1. La2Zr2O7 (space group C2/m), N on O's site, in the growth that favours it most: ML-r²SCAN with HSE06 band edges (remark: further charges may be stable) defect formation energy E^f for a mid-gap Fermi level 1.60 eV